Neural-network predictions for materials that may not exist.

We ran ML-r2SCAN+rVV10 on Si12H10Au2Te6 (space group C2/c) and found that its conduction-band effective mass is 0.46 m₀.